Estimates, from a fitted model

For each compound: ML-estimated energy of formation [eV/at.]; ML-estimated Debye temperature Θ_D [K]; ML-estimated modulus of compression [gigapascals]; ML-estimated hardness [gigapascals]; ML-estimated thermal conductivity [W/(m K)]
CsRbTlSbS₃ | -0.87 133 14.7 0.68 0.440
SbI5 | -0.17 98.6 8.9 0.54 0.486
HfF2 | -3.06 313 101 7.7 6.8
YCdBiSb | -0.65 173 52 1.69 13.4
AgHF₂ | -1.38 167 34.9 0.79 1.06
TiCu₂ | -0.11 372 134 3.40 31.3
Sn₃As₂O₈ | -1.66 291 44.9 4.43 3.04
Sm8CuO13 | -3.51 385 144 9.3 2.20